Task: estimate the ML-r²SCAN with HSE06 band edges result for interstitial Mg in CaMg(CO3)2 in R-3 (remark: further charges may be stable).
Answer: ε(+/0) − E$_{v}$ 4.69 eV

Task: estimate the ML-r²SCAN+rVV10 with HSE06 band edges result for dysprosium incorporated on the silver sublattice in monoclinic AgScSe3Zn in Cm, No. 8 (remark: further charges may be stable; 4f levels left out).
Answer: ε(+/0) − E$_{v}$ 1.57 eV

Task: estimate the ML-DD-RSH-CAM result for In on Mg's site in AgMgGaSe3 in Cm (remark: further charges may be stable).
Answer: ε(+/0) − E$_{v}$ 1.77 eV

Task: estimate the ML-HSE06 result for a substitutional Br impurity at the O site (Br$_\text{O}$) in monoclinic lanthanum vanadate (remark: further charges may be stable).
Answer: ε(+/0) − E$_{v}$ 3.18 eV